Surrogate-model predictions

compound; symmetry; case; functional; remark; result
diamond cubic elemental silicon; Fd-3m; Au substitutional adjacent to an O substitutional; estimated HSE; -; binding energy of the complex for Au_Si[0] + O_Si[0] ⇌ (Au_Si-O_Si)[0] (> 0 is attractive) 2.1 eV
monoclinic hafnium(IV) oxide; -; La-on-Hf substitution adjacent to a vacant Hf site; ML-predicted HSE; shallow levels aren't counted; charge-state transition level (0/-1) referenced to the VBM 1.12 eV